| Compound | Symmetry | Theory | Bulk modulus B [GPa] |
|---|---|---|---|
| Hf₂Co₆IrSe₂S₆ | P-3m1 | ML-r2SCAN | 77 |